Estimated by a model fitted to DFT

ML-estimated r2SCAN+rVV10 gives an Ibam SiSe$_{2}$(010)/I-42d AgAlSe$_{2}$(101) junction a W$_{sep}$ of 0.3 J/m2.
ML-estimated r2SCAN+rVV10 gives a R-3 TiNb$_{3}$O$_{6}$(10-11)/Fm-3m PrN(100) junction a W$_{sep}$ of 1.1 J/m2.
ML-estimated r2SCAN+rVV10 predicts that R-3m Sb2Te2Se(0001) on R-3 SbI3(01-12) has a W$_{sep}$ of 0.2 J/m2.
ML-estimated r2SCAN+rVV10 gives a P6/mmm YB$_{2}$(10-11)/I4/mcm CoSn$_{2}$(101) junction a W$_{sep}$ of 2 J/m2.
ML-estimated r2SCAN+rVV10 gives an Im-3m Nb(110)/Fd-3m LaRu$_{2}$(110) junction a W$_{sep}$ of 4.3 J/m2.
ML-estimated r2SCAN+rVV10 predicts that a P-6m2 MoP(0001)/P6$_{3}$/mmc Li$_{3}$P(0001) junction (remark: this method failed a lab check: work of separation) has a W$_{sep}$ of 1.9 J/m2.
ML-estimated r2SCAN+rVV10 gives a P-6m2 WN(10-12)/P4/nmm CaHBr(001) junction (remark: this method failed a lab check: work of separation) a W$_{sep}$ of 0.5 J/m2.
ML-estimated r2SCAN+rVV10 gives a Fd-3m PrPt$_{2}$(100)/P4/mbm Mo$_{3}$B$_{2}$(100) junction a W$_{sep}$ of 3.9 J/m2.
ML-estimated r2SCAN+rVV10 predicts that Pm-3n Nb3Sn(100) on Pm-3m Sr3BiN(100) (remark: this method failed a lab check: work of separation) has a W$_{sep}$ of 1.9 J/m2.
ML-estimated r2SCAN+rVV10 gives an I4$_{1}$/amd Sn(101)/Pm-3m FeCo(110) junction a W$_{sep}$ of 2.9 J/m2.
ML-estimated r2SCAN+rVV10 gives a P-6m2 MoP(10-10)/R-3c Ni$_{3}$C(01-12) junction a W$_{sep}$ of 3.9 J/m2.
ML-estimated r2SCAN+rVV10 predicts that a Pnma PtSi(101)/Fd-3m Ge(110) junction (remark: this method failed a lab check: work of separation) has a W$_{sep}$ of 2 J/m2.
ML-estimated r2SCAN+rVV10 gives an I4/mmm Hf$_{3}$Te$_{2}$(001)/Cmce Ga(001) junction a W$_{sep}$ of 0.5 J/m2.
ML-estimated r2SCAN+rVV10 gives a Pbca HfO$_{2}$(001)/C2/c LuNbO$_{4}$(110) junction a W$_{sep}$ of 1.4 J/m2.
ML-estimated r2SCAN+rVV10 predicts that a Pm-3m Pd$_{3}$Sn(100)/P4/nmm LaCuOSe(102) junction (remark: this method failed a lab check: work of separation) has a W$_{sep}$ of 1.7 J/m2.
ML-estimated r2SCAN+rVV10 predicts that a P6/mmm TaB$_{2}$(0001)/P6$_{3}$/mmc CrSb(10-10) junction has a W$_{sep}$ of 3.3 J/m2.